Q: What does ML-r²SCAN+rVV10 give for Np and Rh on each other's sites in Rb2Rh2NpS6 (C2/m) (charge: 0)?
A: The site-exchange energy for two neighboring atoms is 1.44 eV.

Task: estimate the ML-r2SCAN meta-GGA result for the N–O exchange defect in Al11O15N (P1) (charge: 0).
Answer: site-exchange energy for two neighboring atoms -0.23 eV

Q: What does ML-r2SCAN meta-GGA give for Al17In49Sb20Ta14 metallic glass (remark: a learned potential made the glass)?
A: The static k value is 23.2.

Q: What does ML-r²SCAN+D3 give for a-As40Sb8Se52 (remark: a learned potential made the glass)?
A: The predicted band gap (tail states excluded) is 1.60 eV.

Task: estimate the ML-r²SCAN+rVV10 with HSE06 band edges result for CuZn(110) on MgWO4(−111) (wolframite structure).
Answer: barrier height Φ_Bn 0.72 eV

Task: estimate the ML-r2SCAN meta-GGA result for the ThHf2C2 (10-14) surface (R-3m).
Answer: surface energy 1.56 J m-2

Q: What does ML-r2SCAN meta-GGA give for CaCdAu2F10 (P-1)?
A: The formation energy per atom is -2.11 eV atom⁻¹.

Q: What does ML-r2SCAN meta-GGA give for La4Ho6Ge5Te20S5 (Pnma)?
A: The incompressibility is 46.9 GPa.

Task: estimate the ML-r²SCAN+rVV10 result for the (001) surface of Cs5Sr4Nb4Mg16 (P-1).
Answer: vacuum work function 2.09 eV

Q: What does ML-r²SCAN+rVV10 with HSE06 band edges give for the SiB3 (010) [Imma]/CaSe (100) [Fm-3m] interface, fit 2?
A: The barrier height for holes going from SiB3 to CaSe is 0.59 eV.

Q: What does ML-r2SCAN meta-GGA give for TiGe2 on AlN(000-1)?
A: The energy per unit interface area is 2.03 J m-2.

Q: What does ML-r2SCAN meta-GGA give for a TaRu contact to β-Ga2O3 (010)?
A: The energy per unit interface area is 0.30 J m-2.

Task: estimate the ML-r²SCAN+rVV10 with HSE06 band edges result for single-layer h-BN supported on AuIn2 (111) (remark: this method failed a lab check).
Answer: barrier height Φ_Bn 2.69 eV

Task: estimate the ML-r²SCAN+rVV10 result for YIn3Sn3Br12 (P-1).
Answer: hole mass 1.78 m_0

Task: estimate the ML-r2SCAN meta-GGA result for crystalline PdC on amorphous HfO2 (remark: a learned potential made the glass).
Answer: ideal work of separation with unrelaxed surfaces 1.62 J m-2

Task: estimate the ML-r²SCAN+rVV10 with HSE06 band edges result for P4/nmm CaHI(001) on I41/a SrMoO4(001).
Answer: barrier height for holes going from CaHI to SrMoO4 1.51 eV